Li3Y3Te2O12 (space group No. 230); ML-DFT-HSE06; high-frequency dielectric constant 3.4